Neural-network predictions for materials that may not exist (not first-principles results)

I4/mcm Mo5Ge3(110) on Fm-3m Ir(111)
functional: ML-r2SCAN+rVV10
remark: this method failed a lab check
work of separation: 4.95 J/m²

a-SiMgYOxNy (Si:Mg:Y = 46:42:12, O:N = 64:36)
functional: ML-HSE06
remark: a learned potential made the glass
estimated gap with tail states: 4.13 eV

LiTl2SbSe4 (space group I-4), Se(Tl) center
functional: ML-DD-RSH-CAM
remark: further charges may be stable
transition level above valence band (+1/0): 0.80 eV

Li10Ca5V12N24 (space group P2)
functional: ML-r2SCAN
plasma frequency: 0.92 eV

Ni2Co2Mg (space group P4/mbm)
functional: ML-r2SCAN
bulk modulus: 155 GPa

SrTiO3/Ca0.5Sr0.5HfO3 heterostructure on a (001) NaSbO3 substrate
functional: an ML model of a dielectric-dependent hybrid+SOC
remark: this method failed a lab check
hole barrier from the first layer into the second: 0.61 eV

Ru (space group P63/mmc), dilute-limit Al incorporation
functional: ML-r2SCAN
heat of solution from its element: -0.64 eV

a-Al0.38Y0.28Si0.24Sc0.1O1.62
functional: an ML model of a learned potential
density: 3.57 g/cm³

CaSrSn3 (space group P4mm), (001) surface
functional: ML-r2SCAN
work function: 2.73 eV

amorphous Si57Ta43 oxide
functional: ML-r2SCAN+rVV10
remark: a learned potential made the glass
density: 4.54 g/cm³

Fm-3m Ba2MgWO6(100) on P4/nmm PbClF(001)
functional: ML-r2SCAN+rVV10 with HSE06 band edges
valence offset (film less substrate): 1.38 eV

a-As15Sb16Se3Si12Te54
functional: ML-HSE06
remark: a learned potential made the glass
estimated gap without tail states: 1.49 eV